Estimates from a network trained on simulations for materials that may not exist

ML-HSE06 hybrid DFT run on SrO (space group Fm-3m), S_O (remark: further charges may be stable) finished: transition level above valence band (0/-1) = 5.3 eV
ML-r²SCAN with HSE06 band edges run on La2Zr2O7 (space group C2/m), Mn_Zr (remark: further charges may be stable) finished: transition level above valence band (0/-1) = 2.8 eV
ML-r2SCAN meta-GGA run on AlN (space group P6_3mc), Sr_Al (remark: further charges may be stable) finished: transition level above valence band (0/-1) = 1.4 eV
ML-DD-RSH-CAM run on Gd2TeO6 (space group P2_1/c), Sb_Te (remark: further charges may be stable) finished: transition level above valence band (0/-1) = 2.2 eV
ML-r²SCAN with HSE06 band edges run on FrRbHAuSe3 (space group P2_1), N_Se (remark: further charges may be stable) finished: transition level above valence band (0/-1) = 1.5 eV
ML-r²SCAN+rVV10 with HSE06 band edges run on antifluorite K2Te, Ni_Te (remark: further charges may be stable) finished: transition level above valence band (0/-1) = 2.6 eV
ML-r²SCAN with HSE06 band edges run on Sm2MgSe4 (space group Fd-3m), Sm on Mg's site (remark: further charges may be stable; 4f levels left out) finished: transition level above valence band (0/-1) = 2.3 eV
ML-r²SCAN+rVV10 with HSE06 band edges run on RuMoTe2Se2 (space group P-6m2), C_Te (remark: further charges may be stable) finished: transition level above valence band (0/-1) = 0.6 eV